Rough figures, taken from calculations and perturbed at random

approximate HSE06 run on monoclinic HfO2 [P21/c], nearest-neighbor pair of Zr in place of one Hf atom and substitutional Al on the Hf sublattice finished: ε(0/-1) above the valence band maximum = 0.74 eV
approximate HSE06 run on wurtzite GaN, nearest-neighbor pair of the gallium vacancy and indium in place of one gallium atom (remark: In_Ga–v_Ga(+1) can rearrange into a lower defect; In_Ga–v_Ga can rearrange into a lower defect) finished: transition level above valence band (+1/0) = 0.34 eV